ML estimates for real and hypothetical materials (not first-principles results)

[ML-r²SCAN] hexagonal Ag3Cu6Ga2Si (space group P63mc) (remark: without LO-TO splitting): highest optical phonon frequency at Γ = 309 cm-1
[ML-HSE06] orthorhombic Er2O12Se3 (space group Pbcn) (remark: without LO-TO splitting): highest optical phonon frequency at Γ = 1031 cm-1
[ML-r²SCAN] monoclinic Ag3In3O6SiTe (space group P21/m) (remark: without LO-TO splitting): highest optical phonon frequency at Γ = 883 cm-1
[ML-r2SCAN+rVV10] trigonal Cl6LiTa (space group P-31m) (remark: without LO-TO splitting): highest optical phonon frequency at Γ = 393 cm-1
[ML-r2SCAN+rVV10] monoclinic Ac2As3BiSe9 (space group C2/m) (remark: without LO-TO splitting): highest optical phonon frequency at Γ = 247 cm-1
[ML-r²SCAN] orthorhombic As2BaCaZn (space group Cmc21) (remark: without LO-TO splitting): highest optical phonon frequency at Γ = 244 cm-1
[ML-r²SCAN] CsH2PO4 (space group P21/c) (remark: without LO-TO splitting): highest optical phonon frequency at Γ = 2955 cm-1
[ML-r²SCAN] tetragonal Ag2CdO4 (space group I41/amd) (remark: without LO-TO splitting): highest optical phonon frequency at Γ = 605 cm-1
[ML-r²SCAN] tetragonal Ag6CuMg5ScZn3 (space group I4/mmm) (remark: without LO-TO splitting): highest optical phonon frequency at Γ = 268 cm-1
[ML-r²SCAN] Pb2SnO5 (space group P3221) (remark: without LO-TO splitting): highest optical phonon frequency at Γ = 692 cm-1
[ML-r2SCANh] abhurite (Cl16H14O20Sn21) (remark: without LO-TO splitting): highest optical phonon frequency at Γ = 3140 cm-1
[ML-r2SCAN+rVV10] triclinic Ca(OH)Br·4H2O (space group P-1) (remark: without LO-TO splitting): highest optical phonon frequency at Γ = 3775 cm-1
[ML-r²SCAN] tetragonal Cs6O5Pb (space group I4mm) (remark: without LO-TO splitting): highest optical phonon frequency at Γ = 494 cm-1
[ML-r2SCAN+U] FeTi2NbO8 (space group C2/m) (remark: without LO-TO splitting): highest optical phonon frequency at Γ = 826 cm-1
[ML-r²SCAN] monoclinic BeCN2 (space group Cm) (remark: without LO-TO splitting): highest optical phonon frequency at Γ = 1933 cm-1
[ML-r2SCAN+rVV10] orthorhombic CaLiSScTe2 (space group Cmcm) (remark: without LO-TO splitting): highest optical phonon frequency at Γ = 392 cm-1
[ML-r2SCANh] Ca2DyTaO6 (space group P21/c) (remark: without LO-TO splitting): highest optical phonon frequency at Γ = 809 cm-1
[ML-r2SCAN+U] triclinic AlCoO6V2 (space group P1) (remark: without LO-TO splitting): highest optical phonon frequency at Γ = 718 cm-1
[ML-r²SCAN] tetragonal Mg9O16Zn3 (space group P-4m2) (remark: without LO-TO splitting): highest optical phonon frequency at Γ = 864 cm-1
[ML-r²SCAN] Sc5Hf3N8 (space group R-3m) (remark: without LO-TO splitting): highest optical phonon frequency at Γ = 616 cm-1
[ML-r²SCAN] monoclinic Ca2O6RhSn (space group P21/c) (remark: without LO-TO splitting): highest optical phonon frequency at Γ = 709 cm-1
[ML-r²SCAN] orthorhombic CaO4Tm2 (space group Pnma) (remark: without LO-TO splitting): highest optical phonon frequency at Γ = 659 cm-1
[ML-r²SCAN] cubic InSiY3 (space group Pm-3m) (remark: without LO-TO splitting): highest optical phonon frequency at Γ = 257 cm-1
[ML-PBE0] monoclinic Mo2O12Y5 (space group C2) (remark: without LO-TO splitting): highest optical phonon frequency at Γ = 776 cm-1
[ML-r2SCAN+rVV10] Sn3SiS8 (space group Cmc21) (remark: without LO-TO splitting): highest optical phonon frequency at Γ = 525 cm-1
[ML-r2SCAN+U] monoclinic AsCrMg2O6 (space group P21/m) (remark: without LO-TO splitting): highest optical phonon frequency at Γ = 780 cm-1
[ML-r2SCAN+rVV10] Mg3Al2Bi3Sb5 (space group R32) (remark: without LO-TO splitting): highest optical phonon frequency at Γ = 304 cm-1
[ML-r2SCANh] hexagonal AlFeGd3S7 (space group P63) (remark: without LO-TO splitting): highest optical phonon frequency at Γ = 483 cm-1
[ML-r²SCAN] orthorhombic Fe5Li5O12Ti2 (space group Fdd2) (remark: without LO-TO splitting): highest optical phonon frequency at Γ = 681 cm-1
[ML-r²SCAN] tetragonal As2Ca4O (space group I-42d) (remark: without LO-TO splitting): highest optical phonon frequency at Γ = 364 cm-1
[ML-r²SCAN] orthorhombic La3O7Ta (space group Pnma) (remark: without LO-TO splitting): highest optical phonon frequency at Γ = 816 cm-1
[ML-r²SCAN] cubic Bi4Ge3SiY4 (space group F-43m) (remark: without LO-TO splitting): highest optical phonon frequency at Γ = 247 cm-1